Task: estimate the ML-DFT (r2SCAN) result for La4CoGa (C2/c, no. 15).
Answer: spin polarization of the current 5 %

Q: What does ML-DFT (r2SCAN) give for Sc6RuSb2 (P-62m)?
A: The spin polarization of the current is 19 %.

Q: What does ML-DFT (r2SCAN) give for Mn2In2FeAg6Au5 (P-3m1)?
A: The spin polarization of the current is 35 %.

Task: estimate the ML-DFT (r2SCAN) result for Cu2CoGa (P4/mmm).
Answer: spin polarization of the current 57 %

Q: What does ML-DFT (r2SCAN) give for Mn6PtRh5 (Immm, no. 71)?
A: The spin polarization of the current is 28 %.

Q: What does ML-r2SCAN+rVV10 give for ordered GaCuGeAs2.25P0.75 (P-4m2, no. 115)?
A: The spin polarization of the current is 0 %.

Task: estimate the ML-DFT (r2SCAN) result for Y4Cu3Ga (Pmm2).
Answer: spin polarization of the current -1 %

Q: What does ML-DFT (r2SCAN) give for Y2TaMnGe2 (P-4m2, no. 115)?
A: The spin polarization of the current is 14 %.